Crystal, Space group, System, Functional, Remark, Formation energy with Fermi level in mid gap [eV]
Be2Na4Rb2O5, P4_2/mnm, "V_O defect, under the most favorable growth conditions for the defect", ML-r²SCAN with HSE06 band edges, further charges may be stable, 1.20